Machine-learning estimates, not calculations

Q: What does estimated r2SCAN+rVV10 give for SiC (110) [F$\bar{4}$3m] deposited on orthorhombic LaLuO$_{3}$ (001)?
A: The work of separation W$_{sep}$ is 2.5 J/m².

Task: estimate the estimated r2SCAN+rVV10 result for Ca (001)/Ta-ended 211 MAX-structured Ta$_{2}$AlC (0001) (remark: this method has passed no lab check, and failed one on pairs that react).
Answer: work of separation W$_{sep}$ 2.2 J/m²

Q: What does estimated r2SCAN+rVV10 give for Pm-3m TbMg(110) on Pm-3n Nb3Ge(100)?
A: The work of separation W$_{sep}$ is 2.8 J/m².

Task: estimate the estimated r2SCAN+rVV10 result for CaF2-type NiSi$_{2}$ (111) deposited on cubic KBr (100) (remark: this method failed a lab check: work of separation).
Answer: work of separation W$_{sep}$ 0.3 J/m²

Task: estimate the estimated r2SCAN+rVV10 result for NiAl (110)/Ca-ended orthorhombic perovskite-structured CaSnO$_{3}$ (010) (remark: this method failed a lab check: a work of adhesion's change between two substrates).
Answer: work of separation W$_{sep}$ 1.1 J/m²

Task: estimate the estimated r2SCAN+rVV10 result for hexagonal AlB$_{2}$ (0001) deposited on cubic V$_{3}$Sb (111).
Answer: work of separation W$_{sep}$ 4.1 J/m²

Task: estimate the estimated r2SCAN+rVV10 result for C49 ZrSi$_{2}$ (021) deposited on CrB-type TaB (111).
Answer: work of separation W$_{sep}$ 3.4 J/m²

Q: What does estimated r2SCAN+rVV10 give for cubic PtSn$_{2}$ (111) deposited on rutile-type RuO$_{2}$ (101)?
A: The work of separation W$_{sep}$ is 1.3 J/m².

Task: estimate the estimated r2SCAN+rVV10 result for P21/c Ca3WO6(001) on Pnma SrHfO3(010).
Answer: work of separation W$_{sep}$ 2.9 J/m²

Task: estimate the estimated r2SCAN+rVV10 result for Pbam Ru5Si3(010) on P63/mmc GaSe(0001) (remark: this method failed a lab check: work of separation).
Answer: work of separation W$_{sep}$ 0.8 J/m²

Q: What does estimated r2SCAN+rVV10 give for cubic HfN (100) deposited on tetragonal GeO$_{2}$ (100) (remark: this method failed a lab check: work of separation)?
A: The work of separation W$_{sep}$ is 3.1 J/m².

Task: estimate the estimated r2SCAN+rVV10 result for body-centered cubic Ta (110) deposited on MAX-phase Zr$_{2}$InN (0001).
Answer: work of separation W$_{sep}$ 4.2 J/m²

Task: estimate the estimated r2SCAN+rVV10 result for Fd-3m C(100) on F-43m CdS(110).
Answer: work of separation W$_{sep}$ 2.2 J/m²

Q: What does estimated r2SCAN+rVV10 give for rhombohedral RbLuO$_{2}$ (0001) deposited on orthorhombic Ag$_{2}$SO$_{4}$ (001)?
A: The work of separation W$_{sep}$ is 0.5 J/m².

Task: estimate the estimated r2SCAN+rVV10 result for B1 HoAs (100) deposited on rhombohedral Ti$_{8}$C$_{5}$ (01$\bar{1}$2).
Answer: work of separation W$_{sep}$ 1.7 J/m²

Task: estimate the estimated r2SCAN+rVV10 result for cubic MgAg (100) deposited on body-centered cubic Na (100).
Answer: work of separation W$_{sep}$ 1.1 J/m²

Task: estimate the estimated r2SCAN+rVV10 result for Mn5Si3-type Y$_{5}$Si$_{3}$ (0001) deposited on orthorhombic IrGe (101).
Answer: work of separation W$_{sep}$ 3.5 J/m²

Q: What does estimated r2SCAN+rVV10 give for tetragonal YSi$_{2}$ (001) deposited on PbFCl-type LaSF (101) (remark: this method failed a lab check: work of separation)?
A: The work of separation W$_{sep}$ is 1 J/m².

Task: estimate the estimated r2SCAN+rVV10 result for F-43m BeS(110) on Pnnm FeSe2(010).
Answer: work of separation W$_{sep}$ 1.6 J/m²

Task: estimate the estimated r2SCAN+rVV10 result for P-3m1 Sc2C(0001) on Fm-3m Co2FeSi(110).
Answer: work of separation W$_{sep}$ 3.7 J/m²

Task: estimate the estimated r2SCAN+rVV10 result for cubic GaAs (111)A deposited on rhombohedral TlSbTe$_{2}$ (0001).
Answer: work of separation W$_{sep}$ 0.3 J/m²

Q: What does estimated r2SCAN+rVV10 give for Pm-3m LaZn(100) on Fm-3m SrF2(110) (remark: this method failed a lab check: work of separation)?
A: The work of separation W$_{sep}$ is 0.7 J/m².

Task: estimate the estimated r2SCAN+rVV10 result for cubic TaC (100) deposited on tetragonal BiOBr (001) (remark: this method failed a lab check: work of separation).
Answer: work of separation W$_{sep}$ 0.6 J/m²

Q: What does estimated r2SCAN+rVV10 give for face-centered cubic Rh (111) deposited on Cu3Au-type NbIr$_{3}$ (111)?
A: The work of separation W$_{sep}$ is 5.7 J/m².

Q: What does estimated r2SCAN+rVV10 give for hexagonal Ti (10$\bar{1}$0) deposited on TiSi$_{2}$ (111) [Fddd]?
A: The work of separation W$_{sep}$ is 4 J/m².

Task: estimate the estimated r2SCAN+rVV10 result for cubic SnF$_{3}$ (100) deposited on rhombohedral CuGaO$_{2}$ (01$\bar{1}$2).
Answer: work of separation W$_{sep}$ 0.7 J/m²

Q: What does estimated r2SCAN+rVV10 give for cubic Ta$_{3}$Al$_{2}$C (100) deposited on tetragonal LiOH (001) (remark: this method failed a lab check: work of separation)?
A: The work of separation W$_{sep}$ is 0.9 J/m².

Q: What does estimated r2SCAN+rVV10 give for TaN (10$\bar{1}$0) [P$\bar{6}$m2] deposited on tetragonal Nb$_{3}$B$_{2}$ (100)?
A: The work of separation W$_{sep}$ is 3.2 J/m².

Task: estimate the estimated r2SCAN+rVV10 result for cubic VH$_{2}$ (111) deposited on pyrite-type PdAs$_{2}$ (111).
Answer: work of separation W$_{sep}$ 1.7 J/m²

Q: What does estimated r2SCAN+rVV10 give for L12 PaIr$_{3}$ (100) deposited on tetragonal La$_{2}$O$_{2}$Te (102) (remark: this method failed a lab check: work of separation)?
A: The work of separation W$_{sep}$ is 1.6 J/m².

Task: estimate the estimated r2SCAN+rVV10 result for P-3m1 CaMg2Sb2(0001) on Immm Li2PdO2(001).
Answer: work of separation W$_{sep}$ 0.8 J/m²

Q: What does estimated r2SCAN+rVV10 give for tetragonal Nb$_{5}$Se$_{4}$ (100) deposited on tetragonal Sn (110)?
A: The work of separation W$_{sep}$ is 0.8 J/m².